None of the values below was calculated or measured; each is a machine-learned estimate of what the named method would yield. Some random noise has been added.

Method: ML-hybrid DFT (HSE06); property: E_bind (positive means attraction) for neutral pair from neutral constituents; structure: a defect pair of a Zr-on-Zn substitution and Ta at an interstitial site in ZnO (zinc monoxide); value: about -0.3 eV.
The short answer is that the ML-hybrid DFT (HSE06) binding energy (positive if they attract) (between neutral defects) for a substitutional Nb dopant paired with the Nb interstitial in Si-I is 1.90 eV.
Next is Ag(001) on Al-terminated Ti2AlC(0001) with Zr at an areal density of 10.3 nm^-2 trapped beneath the film (remark: not checked against measurements), where ML-DFT (r2SCAN) puts the work of separation at 2.6 J/m².
Applied to As on Ti's site next to interstitial Co in anatase TiO2 (I41/amd), ML-hybrid DFT (HSE06) gives the binding energy E_b for neutral pair from neutral constituents (positive means attraction) as 0.31 eV.
The attachment energy (one extra neutral interstitial joining a neutral cluster, positive if bound) for Mn at an interstitial site trapped by a vacancy with two Mg on neighbouring lattice sites in germanium (Ge), according to ML-hybrid DFT (HSE06), is 2.5 eV.
For the B interstitial at the Si(111) face beneath a layer of Ir2Si (Co2Si type) (remark: an idealized interface), the interfacial segregation energy (energy at the preferred interface site, taking the semiconductor interior as zero) at the ML-DFT (r2SCAN) level of theory is about -3.5 eV.
According to ML-hybrid DFT (HSE06), the capture energy (drop in energy on adding one neutral interstitial to the neutral cluster) for α-Ge containing interstitial Mo attached to a cluster of two As substituted next to a vacancy equals 2.73 eV.
We consider the B_Ge–Alᵢ pair in zinc-blende Si₀.₅Ge₀.₅ (F-43m, modeled as an ordered alloy), for which the ML-hybrid DFT (HSE06) Eb (neutral defects, positive = bound) is 1.5 eV.
If ML-hybrid DFT (HSE06) is used for interstitial Mn next to interstitial Mn in C (Fd-3m), the resulting binding energy of the complex for neutral defects (positive = bound) is 4.3 eV.
